Provenance: each value below was estimated by a machine-learned model emulating the named method, and none was calculated or measured. Some random noise has been added.

The ML-DFT (r2SCAN) number for the relaxed work of separation of the Ru(0001)/CaF2(111) stack with aluminum at an areal density of 13.5 nm^-2 between the layers (remark: not checked against measurements) is about 0.5 J m⁻².
Result for a vacancy of Ge next to Sr on Si's site in zinc-blende SiGe (F-43m, an ordered alloy), ML-hybrid DFT (HSE06) level, complex binding energy for neutral pair from neutral constituents (energy released on pairing): 3.1 eV.
Within ML-hybrid DFT (HSE06), the Eb (energy released on pairing) for neutral defects for S on C's site next to interstitial Na in 3C-SiC (F-43m) comes to 0.7 eV.
Note on the tin-on-Si substitution at an interface site in the TiC (rock salt)/Si(111) stack (remark: an idealized interface): bulk-to-interface transfer energy (dopant energy at the best interface site minus that in the semiconductor) with ML-DFT (r2SCAN) is -0.71 eV.
